Within ML-r²SCAN, rhombohedral Li7O6Sb (R3) is found to have an unsigned hydrostatic piezo coefficient dh of 0.9 pC/N.
Within ML-r2SCAN+rVV10, trigonal AlBCoCrTe6 (P-3) is found to have a DOS at EF of 0.25 per eV per atom.
Within ML-r2SCAN+rVV10 with HSE06 band edges, ScPt3(100) on a Rb2Te(111) substrate (remark: this method failed a lab check) is found to have a hole Schottky barrier of 2.2 eV.
Within ML-r2SCAN shifted to the HSE06 gap, Cs8HfMo6O24 (C2/m) is found to have an ideal solar cell efficiency η (thickness L = 0.5 μm, direct absorption) of 0 %.
hexagonal Co2Ge3Ti3 (P-62m) was studied in ML-r²SCAN, where its unscreened plasma energy (minimum over polarisation directions) equals 2.2 eV.
Within ML-r²SCAN, tetragonal EuGe6MoO16 (I-4m2) is found to have an E(lowest non-FM order) − E(FM) of 0 meV per magnetic atom.
tetragonal GeSi2Y2 (P4/mbm) was studied in ML-r²SCAN, where its −Re(ε)/Im(ε) at a wavelength of 633 nm equals 0.2.
tetragonal Br2ClGa3 (I4/mmm) was studied in ML-HSE, where its predicted minimum direct band gap equals 1.9 eV.
Within ML-HSE06+SOC, the In0.8125Ga0.1875As0.5625P0.4375–Cd0.3125Mg0.6875S heterointerface (substrate: InP(001)) is found to have a predicted Eg(Cd0.3125Mg0.6875S) of 3.3 eV.
monoclinic H16MgN12Te2 (P2_1/c) was studied in ML-r2SCAN+rVV10 shifted to the HSE06 gap, where its ideal solar cell efficiency η (thickness L = 0.5 μm, direct absorption) equals 0 %.
monoclinic Cu13P32S4Se2Zn15 (Cm) was studied in ML-r²SCAN, where its DOS at EF equals 0.19 per eV per atom.
cubic CeLa3O (Pm-3m) was studied in ML-r2SCAN+rVV10, where its real part ε1 of the complex permittivity for 633 nm light equals -16.
Within ML-r²SCAN, monoclinic CaO4S (C2/c) is found to have a tensile modulus of 99 GPa.
Within ML-r²SCAN, triclinic BiCaPd2SbTi (P-1) (at T = 300 K) is found to have an upper cut-off frequency enclosing 90% of the integrated spectral thermal conductivity κ(ω) of 84 cm-1.
Within ML-r2SCAN+rVV10, Ba5Nb4O15(0001) with a Cu(111) overlayer is found to have a shortest interatomic distance across the interface of 2.3 angstrom.
Within ML-r2SCAN+rVV10, monoclinic GeSe4Sr2 (P2_1) (at T = 300 K) is found to have an isochoric volumetric heat capacity of 1.4 MJ/(m³ K).
Within ML-r²SCAN, orthorhombic AlCaZn4 (Cmmm) is found to have an ε2^inter(1.25 eV) of 22.
Within ML-HSE, monoclinic As4Ca2Ge (P2_1/c) is found to have a predicted minimum direct band gap of 1.1 eV.
orthorhombic AsCrTa (Pnma) was studied in ML-r²SCAN, where its transport spin polarization equals -24 %.
Within ML-r2SCAN+U+rVV10 shifted to the HSE06 gap, hexagonal Br9Sb2Tl3 (P6_3/mmc) is found to have an ordinary refractive index at 589 nm of 2.5.
cubic Am2CrIrMn2O12Sb2 (Fm-3m) was studied in ML-r²SCAN, where its atomisation energy per atom equals 5.1 eV/atom.
orthorhombic Cu6PdZn2 (Immm) was studied in ML-r²SCAN, where its highest plasma frequency ωp in any direction equals 7.4 eV.
Within ML-r²SCAN, rhombohedral Cl6O18Rb2Zr (R-3) (at T = 300 K) is found to have a heat-capacity-weighted anharmonic linewidth-to-frequency ratio in percent of 5.5.
Within ML-r²SCAN, tetragonal C2Mn2TeZr2 (P4_2mc) is found to have a resistivity–mean free path product along the worst axis of 112 ×10⁻¹⁶ Ω m².